Machine-learning estimates (not first-principles results):

amorphous Zn32Sn28Zr27Hf13 oxide
functional: ML-r2SCAN+rVV10
remark: a learned potential made the glass
formation energy: -2.56 eV per atom

amorphous Si0.42B0.35Al0.14La0.09O1.71
functional: ML-r2SCAN+rVV10
remark: a learned potential made the glass
formation energy: -2.93 eV per atom